Values estimated by a neural network for real and hypothetical materials.

When ScMgZrCu [P4mm] is calculated with ML-DFT (r2SCAN), the estimated band gap is 0.00 eV.
When AgMg(110) on top of SiO2(101) (α-cristobalite structure) is calculated with ML-r²SCAN+rVV10 (remark: this method failed a lab check), the interfacial cleavage energy is 0.25 J m-2.
We ran ML-r²SCAN+rVV10 with HSE06 band edges on ZrSi2(010) deposited on Ba2ZrS4(001) (remark: this method failed a lab check) and found that its n-type Schottky barrier is -0.76 eV.
When the Ru(10-11)/ML h-BN junction is calculated with ML-r²SCAN+rVV10, the Wad (unrelaxed) is 0.66 J m-2.
When the neutral Co vacancy in Nb2Co3Ir3 [P-6m2, no. 187] (Co-rich) is calculated with ML-DFT (r2SCAN), the energy of formation is 1.82 eV.
We ran ML-DFT (r2SCAN) on non-crystalline 70TiO2-17SiO2-13SrO (mol%) (remark: a learned potential made the glass) and found that its energy of formation (E_form) is -2.98 eV per atom.
When a (110) slab of Pt2ZnIn [Fm-3m, no. 225] is calculated with ML-r²SCAN+rVV10, the WF is 4.86 eV.
We ran ML-r²SCAN and r²SCAN+rVV10 on Y3ScAg4Te8 [P-3, no. 147] and found that its static k value is 19.0.